* film of Ti3Pt on AlGaN2(10-10): ML-r2SCAN meta-GGA interfacial energy γ -0.4 J/m2
* La2Mg4GaCu (space group P-3m1): ML-r2SCAN meta-GGA formation energy -0.2 eV per atom
* In3Ga10Bi3As8 (space group I4/m): ML-r²SCAN+rVV10 Drude plasma energy ħΩ_p 2.4 eV
* Sc3TaRu (space group C2/m): ML-r2SCAN meta-GGA Drude plasma energy ħΩ_p 2.4 eV
* K3Sr2PaS3O3 (space group C2/m): ML-r²SCAN+rVV10 hole effective mass 4 m0
* R-3m GaGeTe(0001) contacted by Im-3m Fe(110): ML-r²SCAN+rVV10 with HSE06 band edges (remark: this method failed a lab check) n-type SBH 0.4 eV
* amorphous lanthanum silicon oxide (La0.69Si0.31O1.655): an ML model of a learned potential mass per unit volume 5.3 g/cm3
* RhIn (space group P63/mmc), In and Rh on each other's sites, charge: 0: ML-r2SCAN meta-GGA total energy change on exchanging the positions of two nearby atoms 2.4 eV
* Si1−xGex (x = 0.40625)/GaP1−xSbx (x = 0.25) heterojunction, coherently strained to (110)-oriented GaAs: ML-HSE06+SOC (remark: this method failed a lab check) CBO (second layer − the first layer) 0.5 eV
* Cd4O3S (space group Pmn21): ML-r²SCAN+rVV10 incompressibility 94 GPa
* film of Ti2Ga3 on In2AsP(001): ML-r²SCAN with HSE06 band edges (remark: this method failed a lab check) n-type SBH -0.1 eV
* β-(AlxIn1−x)2O3 (x = 0.75)/β-AlInxGa1−xO3 (x = 0.5) heterojunction, coherently strained to (−201)-oriented β-Ga2O3: an ML model of a dielectric-dependent hybrid+SOC (remark: this method failed a lab check) VBO (first layer − the second layer) -0.3 eV
* BaTi4Se8 (space group R-3m): ML-HSE06 hybrid DFT estimated electronic band gap 0.0 eV
* Y2OSe2 (space group P4/nmm), Y migration by the vacancy mechanism, charge: 3, path: the easiest: ML-r²SCAN+rVV10 on a learned potential's paths diffusion barrier 1.6 eV
* KIn5Se8 (space group C2/m), (100) surface: ML-r²SCAN+rVV10 valence band maximum below the vacuum level 5.5 eV
* LaBO3 (lanthanum orthoborate) (space group R-3c), migration of the lanthanum vacancy, ion charge: 3, path: the easiest: ML-r²SCAN on a learned potential's paths diffusion barrier 2.8 eV
* Co2GaF7 (space group P-1): ML-HSE06 hybrid DFT electronic contribution to the dielectric constant 2.3
* Nb3Sn on ZnSe(001): ML-r²SCAN with HSE06 band edges (remark: this method failed a lab check) n-type SBH 1.2 eV
* Ba6Pd5N (space group R-3c), Ba and Pd on each other's sites, charge: 0: ML-r2SCAN meta-GGA total energy change on exchanging the positions of two nearby atoms 2.7 eV
* V9Ru3Au4 (space group P4mm), (110) face: ML-r2SCAN meta-GGA work function φ 4.5 eV
* KY2AsTe2 (space group P-3m1): ML-r²SCAN+rVV10 formation energy -1.7 eV per atom
* ZnZrNb2O8 (space group P2), Li on Zn's site: ML-r²SCAN with HSE06 band edges (remark: further charges may be stable) ε(-/0) − E_v 0.9 eV
* amorphous lanthanum hafnium silicon oxide (La0.48Hf0.45Si0.07O1.76): ML-r²SCAN with HSE06's shift (remark: a learned potential made the glass; this method failed a lab check) estimated optical band gap E_g from the Tauc plot 5.5 eV
* amorphous phosphorus gallium indium oxide (P0.69Ga0.25In0.06O2.19): ML-r²SCAN+rVV10 (remark: a learned potential made the glass) density (d) 3.0 g/cm3
* Zr6PdRh (space group P63/mmc): ML-r2SCAN meta-GGA shear modulus 34 GPa
* Ge2MnN4 (space group P2/m), (111) face: ML-r2SCAN meta-GGA valence band maximum below the vacuum level 5.3 eV
* GeSc4Te7 (space group P-1), (010) face: ML-r2SCAN meta-GGA surface energy γ 0.3 J/m2
* RuSb on CdTe(001): ML-r2SCAN meta-GGA interfacial energy γ 0.7 J/m2
* Sr3PbO4 (space group Pm-3m), (110) face: ML-RPBE RPBE ΔE_ads(*O) 2.4 eV
* 2L-Ag2BrCl(H2O): ML-r²SCAN+rVV10 (remark: this method failed a lab check) work of adhesion 0.50 J/m2
* Hf5Co2Te2 (space group Cmcm): ML-r2SCAN meta-GGA incompressibility 94 GPa
* Ca2HfPt7P3 (space group I-4m2), Hf–Pt antisite pair, charge: 0: ML-r2SCAN meta-GGA total energy change on exchanging the positions of two nearby atoms 2.3 eV